Estimates, from a fitted model

For each compound: ML-estimated band gap [eV]; ML-estimated highest Γ-point phonon frequency [cm⁻¹]; ML-estimated Young's modulus [gigapascals]
K₂.₉₈Ta₂Hf₀.₀₂AsS₁₁ | 2.19, 499, 28.4
Al₂NiS₄ | 1.55, 517, 76
Ge₀.₇₅Si₀.₂₅VO₄ | 2.16, 1028, 136
Al0.95In0.05N | 5.43, 779, 302
RbDyZnSe₃ [No. 63] | 2.49, 228, 43.9
Na3PS3 [P213] | 3.41, 482, 32.7
KScZr₃O₈ | 4.99, 804, 169
CsI₄O₁₂Tl | 3.50, 821, 34.0